Neural-network predictions for known or invented materials.

- AlGeBi (Cc): ML-r²SCAN colour CIELAB (L*) 75.8
- GaNbS₄ (I4̄): ML-r²SCAN electron Frohlich coupling 0.97
- Ca15TiO17 (Pmm2): ML-r2SCAN+rVV10 and r2SCAN largest longitudinal g 14 mV m/N
- HfPd₃In₂ (Cmmm): ML-r²SCAN lowest plasmon 12.3 eV